# Neural-network predictions for possibly hypothetical materials (not first-principles results)

compound; space group; method; mean electron effective mass [m_e]
BaMo₂(P₂O₇)₂; C2/c; ML-r²SCAN+U; 4.7
Ag₄C₃O₈; R3̄m; ML-r2SCAN; 0.65
C₁₂H₁₆Cs₂N₁₂O₁₆Zn; C2/m; ML-r²SCAN+rVV10; 3.8
Ca₃MgOsO₆ (calcium magnesium osmium oxide); R3̄c; ML-r2SCAN; 5.6
HgZn₃S₄ (mercury zinc sulfide); P4̄3m; ML-r2SCAN; 0.178
NaLaMo₂S₄O₄; P1̄; ML-r²SCAN+rVV10; 2.37
K₃NaPu₂Se₆ (potassium sodium plutonium selenide); C2/m; ML-r²SCAN+rVV10; 13.6
LiMnO(AsO₄); P1̄; ML-r²SCAN+U; 2.42